{"formula": "a-Ge38Sb21S41 (at.%)", "xc": "ML-r²SCAN with HSE06's shift", "remark": "a learned potential made the glass; this method failed a lab check", "predicted Tauc gap [eV]": 0.64}